# ML estimates (not simulated directly)

formula	symmetry	functional	enthalpy of formation [eV/atom]
rhombohedral CdZn3Ga6O13	No. 160	ML-DFT-r2SCAN	-1.91
Ba3Ti2Au	Cmmm	ML-DFT-r2SCAN	-0.04
rhombohedral Ti3Co6Sn2Si	No. 160	ML-DFT-r2SCAN	-0.43
hexagonal NdScGe3	No. 194	ML-DFT-r2SCAN	-0.77
monoclinic Na3Bi2O6	No. 3	ML-r2SCANh	-1.35
CeZnAsO	P4/nmm	ML-DFT-r2SCAN	-2.06
orthorhombic Zn2AuSbO6	No. 53	ML-r2SCAN+U+rVV10	-1.28
monoclinic Mn3Pd7Te2	No. 10	ML-DFT-r2SCAN	-0.37